# Neural-network predictions for real and hypothetical materials (not simulated directly)

Q: What does ML-r²SCAN+rVV10 with HSE06 band edges give for the Sn(100)/monolayer BiOBr contact (remark: this method failed a lab check)?
A: The electron barrier is -0.33 eV.

Q: What does ML-r²SCAN+rVV10 give for orthorhombic RbICl₂ (rubidium dichloroiodide) (space group Pnma)?
A: The energy of formation is -1.32 eV/atom.

Q: What does ML-r²SCAN+rVV10 with HSE06 band edges give for the BeTe(110)/InP(110) interface, lattice match 2?
A: The valence offset (film less substrate) is 0.21 eV.

Task: estimate the ML-r²SCAN result for 46.3HfO₂–22Ta₂O₅–31.7SrO glass (mol%) (remark: a learned potential made the glass).
Answer: static dielectric constant 16.4

Q: What does ML-r²SCAN+rVV10 give for the ZrSiTe/monolayer PdS₂ contact?
A: The unrelaxed work of separation is 0.27 J/m².

Task: estimate the ML-r²SCAN result for Nb3Ge on InAs(110).
Answer: interface energy 0.57 J/m²

Task: estimate the ML-r²SCAN+rVV10 result for Sn2TeO (space group P21/m).
Answer: shear modulus 16.9 GPa

Task: estimate the ML-r²SCAN result for amorphous Si26W28H46 at 2.262 g/cm³ (remark: a learned potential made the glass).
Answer: static dielectric constant 14.3